YPdRu₂ [F4̄3m, No. 216]; ML-r2SCAN; plasma frequency 4.5 eV
CsLiSnS2 [C2/m], interstitial Li, in the growth that favours it most; ML-r²SCAN+rVV10 with HSE06 band edges (remark: further charges may be stable); E_form (E_F at midgap) 0.9 eV